Machine-learning estimates, not calculations

formula	functional	remark	work of separation [J/m²]
pyrochlore-type La2Zr2O7(110)/orthorhombic LaFeO3(100) junction	surrogate r²SCAN+rVV10	-	1.02
CaFe2O4-type SrY2O4(100)/trigonal BiPO4(0001) junction	surrogate r²SCAN+rVV10	-	1.09
Fm-3m ThN(110) on Im-3m Mo(110)	surrogate r²SCAN+rVV10	-	3.12
cubic Ir(100)/tetragonal AgInS2(110) junction	surrogate r²SCAN+rVV10	this method failed a lab check: work of separation	2.76
trigonal MgI2(0001)/rhombohedral B(01-12) junction	surrogate r²SCAN+rVV10	-	0.28
Ru(0001)–TaB(101) (CrB type) interface	surrogate r²SCAN+rVV10	this method has passed no lab check, and failed one on pairs that react	4.63
rhombohedral AgScO2(0001)/tetragonal CaO2(001) junction	surrogate r²SCAN+rVV10	-	0.94
cubic MgAg(100)/tetragonal Hf2Si(001) junction	surrogate r²SCAN+rVV10	-	2.99
P6/mmm TaB2(10-12) on Fm-3m Yb(111)	surrogate r²SCAN+rVV10	-	3.01
cubic TaC(100)/yellow TlI(001) junction	surrogate r²SCAN+rVV10	this method failed a lab check: work of separation	0.72
tetragonal MoO2(001)/cubic SrO(100) junction	surrogate r²SCAN+rVV10	this method failed a lab check: work of separation	1.67
A15 Cr3Si(100)/body-centered cubic Li(100) junction	surrogate r²SCAN+rVV10	-	2.13
cubic Laves phase LuIr2(100)/rhombohedral Bi4Se3(0001) junction	surrogate r²SCAN+rVV10	-	2.04
P63/mmc Ru(10-11) on R3m NiS(11-20)	surrogate r²SCAN+rVV10	-	3.13
orthorhombic AuSn4(010)/cubic PbS(100) junction	surrogate r²SCAN+rVV10	this method failed a lab check: work of separation	0.48
Fm-3m Pt(111) on Pnma Ni2Si(101)	surrogate r²SCAN+rVV10	-	4.29
cubic ZrN(100)/tetragonal Zr3Te(100) junction	surrogate r²SCAN+rVV10	-	2.16
Pnma HfSi(001) on C2/c YNbO4(010)	surrogate r²SCAN+rVV10	this method failed a lab check: work of separation	1.25
cubic FeRh(110)/tetragonal CuAl2(211) junction	surrogate r²SCAN+rVV10	-	3.45
body-centered cubic Mo(111)/orthorhombic ScSi(001) junction	surrogate r²SCAN+rVV10	-	3.68
rhombohedral PdCoO2(0001)/orthorhombic SrZnO2(001) junction	surrogate r²SCAN+rVV10	this method failed a lab check: work of separation	2.13
tetragonal HgCdTe2(112) [zincblende (110)]/anosovite-type Ta3N5(001) junction	surrogate r²SCAN+rVV10	-	0.54
tetragonal ThOS(001)/tetragonal LiOH(001) junction	surrogate r²SCAN+rVV10	-	0.22
marcasite-type NiSb2(010)/cubic YIr2(111) junction	surrogate r²SCAN+rVV10	-	2.34